Estimates for ideal, clean interfaces

| compound | method | remark | ideal work of separation (W<sub>sep</sub>) [J/m²] |
|---|---|---|---|
| Cu(111)/GaBO<sub>3</sub>(10-11) interface | ML-estimated r²SCAN+rVV10 | this method failed a lab check: work of separation | 0.97 |
| Ir(111)/NdOCl(001) interface | ML-estimated r²SCAN+rVV10 | this method failed a lab check: work of separation | 0.51 |
| Na(111)/Cu(100) interface | ML-estimated r²SCAN+rVV10 | - | 1.23 |
| VIr<sub>3</sub>(110)/CrSi<sub>2</sub>(10-10) interface | ML-estimated r²SCAN+rVV10 | this method failed a lab check: work of separation | 5.19 |
| TaSe<sub>3</sub>(001)/PdAs<sub>2</sub>(110) interface | ML-estimated r²SCAN+rVV10 | - | 0.67 |
| P4/mmm TaRu(101) on Cmc21 Zn2PN3(100) | ML-estimated r²SCAN+rVV10 | this method failed a lab check: work of separation | 2.61 |
| TiSi<sub>2</sub>(111) (Fddd)/V<sub>2</sub>AlC(0001) interface | ML-estimated r²SCAN+rVV10 | - | 4.15 |
| Na(110)/SrP(10-10) interface | ML-estimated r²SCAN+rVV10 | this method failed a lab check: work of separation | 0.79 |
| Sb<sub>2</sub>S<sub>3</sub>(100)/KPrO<sub>2</sub>(10-14) interface | ML-estimated r²SCAN+rVV10 | - | 0.43 |
| FeP<sub>2</sub>(101)/SrMg<sub>2</sub>Sb<sub>2</sub>(0001) interface | ML-estimated r²SCAN+rVV10 | - | 1.24 |
| β-W(110)/NdPdBi(110) interface | ML-estimated r²SCAN+rVV10 | this method failed a lab check: work of separation | 3.18 |
| SrHg(100)/CuAu(001) interface | ML-estimated r²SCAN+rVV10 | - | 2.33 |
| NaInS<sub>2</sub>(10-14)/cubic ZnS(110) interface | ML-estimated r²SCAN+rVV10 | - | 0.6 |
| P21/c Ca3WO6(010) on Fd-3m Si(110) | ML-estimated r²SCAN+rVV10 | - | 1.89 |
| P4/mmm FePt(100) on I-42d ZnGeAs2(110) | ML-estimated r²SCAN+rVV10 | this method failed a lab check: work of separation | 2.32 |
| OsP<sub>2</sub>(101)/PdSe<sub>2</sub>(001) interface | ML-estimated r²SCAN+rVV10 | - | 1.26 |
| Nb<sub>2</sub>GaC(0001)/Nd<sub>2</sub>O<sub>3</sub>(0001) interface | ML-estimated r²SCAN+rVV10 | this method failed a lab check: work of separation | 1.81 |
| Er(10-10)/LaZn(111) interface | ML-estimated r²SCAN+rVV10 | - | 2.16 |
| LaYO<sub>3</sub>(100)/LaInO<sub>3</sub>(001) interface | ML-estimated r²SCAN+rVV10 | - | 2.38 |
| CaIr<sub>2</sub>P<sub>2</sub>(10-10)/Ag<sub>2</sub>BaGeS<sub>4</sub>(001) interface | ML-estimated r²SCAN+rVV10 | - | 1.1 |
| VTc(110)/Ba<sub>3</sub>SiO<sub>5</sub>(112) interface | ML-estimated r²SCAN+rVV10 | this method failed a lab check: work of separation | 0.5 |
| Pt(111)/NiSi<sub>2</sub>(110) interface | ML-estimated r²SCAN+rVV10 | - | 3.87 |
| K(110)/ScVO<sub>4</sub>(101) interface | ML-estimated r²SCAN+rVV10 | this method failed a lab check: work of separation | 1.11 |
| Nb<sub>2</sub>B<sub>3</sub>(010)/AlP(110) interface | ML-estimated r²SCAN+rVV10 | this method failed a lab check: work of separation | 2.68 |
| Pd<sub>2</sub>Si(10-10)/HfGeO<sub>4</sub>(112) interface | ML-estimated r²SCAN+rVV10 | this method failed a lab check: work of separation | 2.03 |
| Ni<sub>3</sub>Sn<sub>4</sub>(001)/MgPd(100) interface | ML-estimated r²SCAN+rVV10 | - | 2.72 |
| Ru<sub>2</sub>B<sub>3</sub>(10-10)/Mo<sub>3</sub>B<sub>2</sub>(110) interface | ML-estimated r²SCAN+rVV10 | - | 5.56 |
| F-43m ErNiSb(110) on R-3m B6P(10-11) | ML-estimated r²SCAN+rVV10 | - | 3.02 |
| HgPo(110)/LaMg<sub>2</sub>(111) interface | ML-estimated r²SCAN+rVV10 | - | 2.46 |
| ScSi(010)/ε-GaSe(0001) interface | ML-estimated r²SCAN+rVV10 | this method failed a lab check: work of separation | 0.72 |
| Ta(110)/CoSn<sub>2</sub>(110) interface | ML-estimated r²SCAN+rVV10 | - | 3.28 |
| VTc(110)/NiB(111) interface | ML-estimated r²SCAN+rVV10 | - | 4.96 |